Approximate values from a learned model for possibly hypothetical materials (not simulated directly):

Ga2Sr4As (R-3m) by ML-r²SCAN => DOS at EF 0.44 per eV per atom
Ti3Co3Si4Ru3Rh (Im-3m) by ML-r²SCAN => DOS at EF 0.17 per eV per atom
GaRhRuNi (F-43m) by ML-r²SCAN => DOS at EF 0.9 per eV per atom
Zn9Pt2Sr (I4_1/amd) by ML-r²SCAN => DOS at EF 0.46 per eV per atom
Ga5La (Immm) by ML-r²SCAN => DOS at EF 0.33 per eV per atom
Ag12In6YLa2 (P2_1/m) by ML-r²SCAN => DOS at EF 0.42 per eV per atom
La4Ni2ZrB6 (R-3m) by ML-r²SCAN => DOS at EF 0.46 per eV per atom
Ga4Rh5Sc2 (Fmmm) by ML-r²SCAN => DOS at EF 0.42 per eV per atom
GaPd12Mg3 (P4/mmm) by ML-r²SCAN => DOS at EF 0.9 per eV per atom
Sn4CuYb5Li (C222_1) by ML-r²SCAN => DOS at EF 1.3 per eV per atom
Rh4PdCr3 (I4/mmm) by ML-r²SCAN => DOS at EF 0.9 per eV per atom
Al4ScTl (F-43m) by ML-r²SCAN => DOS at EF 0.45 per eV per atom
In3MgTi12 (P4/mmm) by ML-r²SCAN => DOS at EF 0.7 per eV per atom
ScIn6Zr (P4/mmm) by ML-r²SCAN => DOS at EF 0.42 per eV per atom
Zr10Zn3Ge2Pt5 (C2/m) by ML-r²SCAN => DOS at EF 0.66 per eV per atom
Cu6Y12Te14As3P5 (P-3) by ML-r²SCAN+rVV10 => DOS at EF 0.12 per eV per atom